Surrogate-model predictions for real and hypothetical materials

orthorhombic As<sub>2</sub>Ge<sub>2</sub>S<sub>7</sub> (Pna2<sub>1</sub>), (120)-oriented surface by ML-r²SCAN+rVV10 -> surface energy σ 0.21 J m-2